Estimates only: a machine-learned model predicted what each named method would give, and no value below is a calculation or measurement. Some random noise has been added.

ML-HSE06 | interstitial Au next to interstitial Zr in tetragonal SrTiO3 (I4/mcm) | binding energy (positive if they attract) (between neutral defects) | 1.2 eV
What does ML-HSE06 give for the pair binding energy for neutral defects (positive if bound) of the complex formed by the manganese interstitial and the nitrogen interstitial in CuAu-type As<sub>2</sub>GaIn (ordered alloy phase)? 2.73 eV.
In the ML-HSE06 description of As on O's site next to interstitial S in cubic Sc2O3 (Ia-3), the binding energy (positive if they attract) (between neutral defects) is 1.7 eV.
Result for an extra Au atom on the monolayer as a nearest neighbour of one Li atom adsorbed on the sheet in monolayer MoTe2, ML-HSE06 level, neutral-pair binding energy (positive when the pair is more stable than its separate neutral parts): 2.2 eV.
The ML-HSE06 number for the pairing energy (positive if bound) for neutral defects of interstitial Cr next to interstitial Nb in alpha-SnO (P4/nmm) is -0.5 eV.
This section concerns an iron-for-aluminum substitution complexed with interstitial palladium in rhombohedral perovskite LaAlO3, whose binding energy (positive if they attract) (between neutral defects) in ML-HSE06 is about 0.99 eV.
[ML-HSE06] The binding energy (positive if they attract) (between neutral defects) for a nearest-neighbor Mn_La–H_O pair in A-lanthanum sesquioxide is 0.63 eV.
For reference, the ML-HSE06 association energy (energy cost of separating the pair) for neutral defects for the complex formed by a substitutional Ge impurity at the Ga site and a Cr interstitial defect in GaAs is 0.12 eV.
In the ML-HSE06 description of an adsorbed H atom next to Mo at a site normally held by W in monolayer WSe2, the pair dissociation energy (energy needed to split the neutral pair into isolated neutral defects) is 1.33 eV.
